Surrogate-model predictions

[ML-estimated r2SCAN+rVV10] dititanium oxide (10-10) [P-3m1] on top of cesium chloride (100) [Pm-3m] (remark: this method failed a lab check: work of separation): work of separation = 0.93 J/m²
[ML-estimated r2SCAN+rVV10] Fddd TiGe2(001) on P63/mmc Ti2GaC(0001): work of separation = 4.13 J/m²
[ML-estimated r2SCAN+rVV10] LiZn(100) [Fd-3m] on top of TaNi2(001) [I4/mmm]: work of separation = 3.57 J/m²
[ML-estimated r2SCAN+rVV10] tantalum arsenide (001) [I41md] on top of copper niobium selenide (100) [P-43m] (remark: this method failed a lab check: work of separation): work of separation = 0.56 J/m²
[ML-estimated r2SCAN+rVV10] copper(100) [Fm-3m] on top of zirconium diboride (11-20) [P6/mmm]: work of separation = 3.64 J/m²
[ML-estimated r2SCAN+rVV10] Sc5Si3(0001) [P63/mcm] on top of Sr2PdO3(001) [Immm] (remark: this method failed a lab check: work of separation): work of separation = 1.89 J/m²
[ML-estimated r2SCAN+rVV10] CoSn(0001) [P6/mmm] on top of titanium monoboride (001) [Pnma]: work of separation = 4.51 J/m²
[ML-estimated r2SCAN+rVV10] gallium selenide (0001) [P-6m2] on top of magnesium silicide (111) [Fm-3m]: work of separation = 0.36 J/m²
[ML-estimated r2SCAN+rVV10] strontium metasilicate (10-1) [C2/c] on top of copper antimony disulfide (001) [Pnma]: work of separation = 0.5 J/m²
[ML-estimated r2SCAN+rVV10] gallium antimonide (111)A [F-43m] on top of germanium monosulfide (100) [Pnma]: work of separation = 0.43 J/m²
[ML-estimated r2SCAN+rVV10] Cmc21 BaZnF4(010) on I41/a BaWO4(001): work of separation = 0.56 J/m²
[ML-estimated r2SCAN+rVV10] titanium nitride (100) [Fm-3m] on top of SrSn(111) [Cmcm]: work of separation = 0.84 J/m²
[ML-estimated r2SCAN+rVV10] actinium(110) [Fm-3m] on top of ThRh3(111) [Pm-3m]: work of separation = 2.9 J/m²
[ML-estimated r2SCAN+rVV10] aluminum diboride (10-12) [P6/mmm] on top of Cs2P3(001) [Fmmm] (remark: this method failed a lab check: work of separation): work of separation = 0.37 J/m²
[ML-estimated r2SCAN+rVV10] InGaSb2(001) [P-4m2] [zincblende (100)] on top of SnF3(100) [Fm-3m]: work of separation = 0.55 J/m²
[ML-estimated r2SCAN+rVV10] NdCd(100) [Pm-3m] on top of NbRu(101) [P4/mmm]: work of separation = 3.04 J/m²
[ML-estimated r2SCAN+rVV10] zinc germanium phosphide (101) [I-42d] on top of barium titanate (110) [P4mm]: work of separation = 0.83 J/m²
[ML-estimated r2SCAN+rVV10] Hf3Al3C5(0001) [P63/mmc] on top of chromium aluminum carbide (10-10) [P63/mmc]: work of separation = 2.08 J/m²
[ML-estimated r2SCAN+rVV10] NdGa2(0001) [P6/mmm] on top of strontium oxide (100) [Fm-3m] (remark: this method failed a lab check: work of separation): work of separation = 1.07 J/m²
[ML-estimated r2SCAN+rVV10] I41md NbP(101) on Im-3m Fe(111): work of separation = 3.99 J/m²
[ML-estimated r2SCAN+rVV10] P-3m1 CaCd2As2(10-11) on P63/mmc SrAgP(10-10): work of separation = 0.82 J/m²
[ML-estimated r2SCAN+rVV10] CuAu(101) bonded to TaN-terminated ditantalum nitride (10−11) (remark: this method has passed no lab check, and failed one on pairs that react): work of separation = 2.52 J/m²
[ML-estimated r2SCAN+rVV10] zirconium nitride (100) [Fm-3m] on top of LuPd(100) [Pm-3m]: work of separation = 3.37 J/m²
[ML-estimated r2SCAN+rVV10] tantalum(V) nitride (001) [Cmcm] on top of thulium oxysulfide (01-11) [P-3m1]: work of separation = 1.4 J/m²